ordered Mg₀.₅Hg₀.₅GeAs₂ in I4̄, tetragonal by ML-r2SCAN meta-GGA → electronic part of the relative permittivity at the r²SCAN level 14.5
Cu₃Ba₂P₄ in Ibam, orthorhombic by ML-r2SCAN meta-GGA → compression modulus 72 GPa